Estimates for ideal, clean interfaces

Pnma ZrGe(110) on F-43m GaAs(100) by ML-predicted r2SCAN+rVV10 (remark: this method failed a lab check: work of separation) → ideal work of separation 1.61 J m-2
Imm2 Cu2SnTe3(010) on Fd-3m MgCu2(111) by ML-predicted r2SCAN+rVV10 → ideal work of separation 1.41 J m-2
trigonal Ti₃O (0001) on a C15 PrMg₂ (100) substrate by ML-predicted r2SCAN+rVV10 → ideal work of separation 2.72 J m-2
hexagonal Ti (0001) on a tetragonal MgF₂ (110) substrate by ML-predicted r2SCAN+rVV10 (remark: this method failed a lab check: work of separation) → ideal work of separation 1.1 J m-2
Ir(111) on W2C(111) (ζ-Fe2N structure) by ML-predicted r2SCAN+rVV10 (remark: this method has passed no lab check, and failed one on pairs that react) → ideal work of separation 4.4 J m-2
trigonal CaCd₂Sb₂ (0001) on an antifluorite Mg₂Si (111) substrate by ML-predicted r2SCAN+rVV10 → ideal work of separation 1.51 J m-2
Tl (0001) coating on VN (001) by ML-predicted r2SCAN+rVV10 (remark: this method has passed no lab check, and failed one on pairs that react) → ideal work of separation 0.89 J m-2
cubic CdSe (110) on a tetragonal SrMoO₄ (112) substrate by ML-predicted r2SCAN+rVV10 → ideal work of separation 0.37 J m-2
Co (0001) coating on Pd₂Si (10−11) by ML-predicted r2SCAN+rVV10 (remark: this method has passed no lab check, and failed one on pairs that react) → ideal work of separation 2.98 J m-2
tetragonal Ta₂Ni (110) on an orthorhombic Hf₃AlN (010) substrate by ML-predicted r2SCAN+rVV10 → ideal work of separation 4.7 J m-2
P4/nmm CaHBr(001) on Cmc21 Y3GaO6(110) by ML-predicted r2SCAN+rVV10 → ideal work of separation 0.29 J m-2
tetragonal Mo₅Si₃ (100) on a cubic TiRu (100) substrate by ML-predicted r2SCAN+rVV10 → ideal work of separation 4.65 J m-2
P4/mmm MnPt(110) on Pm-3m TiIr3(111) by ML-predicted r2SCAN+rVV10 → ideal work of separation 4.54 J m-2
wurtzite-derived Mg₂PN₃ (100) on a rhombohedral ZnPtF₆ (01-12) substrate by ML-predicted r2SCAN+rVV10 → ideal work of separation 1.32 J m-2
cubic ZrRu (111) on an α-Pt₂Si (112) substrate by ML-predicted r2SCAN+rVV10 → ideal work of separation 4.07 J m-2
cubic Ti₂C (100) on a B2 TiRe (100) substrate by ML-predicted r2SCAN+rVV10 → ideal work of separation 6.61 J m-2
P63/mcm Zr5Al3C(10-10) on Fm-3m HoS(100) by ML-predicted r2SCAN+rVV10 → ideal work of separation 1.59 J m-2
hexagonal HfB₂ (0001) on a fcc Pt (111) substrate by ML-predicted r2SCAN+rVV10 → ideal work of separation 6.23 J m-2
tetragonal Ti₂N (110) on an α-ThSiO₄ (100) substrate by ML-predicted r2SCAN+rVV10 (remark: this method failed a lab check: work of separation) → ideal work of separation 1.93 J m-2
R-3m KDyS2(0001) on Fm-3m CsF(100) by ML-predicted r2SCAN+rVV10 → ideal work of separation 0.34 J m-2
L12 VRh₃ (100) on an orthorhombic Bi₂TeO₅ (100) substrate by ML-predicted r2SCAN+rVV10 (remark: this method failed a lab check: work of separation) → ideal work of separation 2.16 J m-2
Pd(111) on CaF2(111) (fluorite structure) by ML-predicted r2SCAN+rVV10 (remark: this method failed a lab check: a work of adhesion's change between two substrates) → ideal work of separation 0.57 J m-2
Ce (111) coating on NaTaO₃ (001) by ML-predicted r2SCAN+rVV10 (remark: this method failed a lab check: a work of adhesion's change between two substrates) → ideal work of separation 1.82 J m-2
CsCl-type LiTl (110) on an orthorhombic SrZrO₃ (010) substrate by ML-predicted r2SCAN+rVV10 (remark: this method failed a lab check: work of separation) → ideal work of separation 1.04 J m-2